LaBO3 (P-1) by ML-DFT (r2SCAN) -> estimated band gap 5.21 eV
intermetallic Mo2Ru3Al (P6_3/mmc, no. 194) by ML-DFT (r2SCAN) -> estimated band gap 0.00 eV
(NH4)(N3) (Pmna) by ML-r2SCAN+rVV10 -> estimated band gap 4.70 eV
scandium osmium oxide Sc6Os2O (P2_1/c, no. 14) by ML-DFT (r2SCAN) -> estimated band gap 0.00 eV